Machine-learning estimates, not calculations

Calculations on B_Si-Ga_C in β-SiC with surrogate HSE06 yield a pairing energy (neutral pair from neutral constituents, energy cost of separating the pair) of 2.4 eV.
Calculations on Mg_Hf-Mn_i in baddeleyite-type HfO2 with ML-HSE06 yield a pairing energy ((Mg_Hf-Mn_i)²⁺ formed from Mg_Hf²⁻ + Mn_i⁴⁺, energy cost of separating the pair) of 3.23 eV.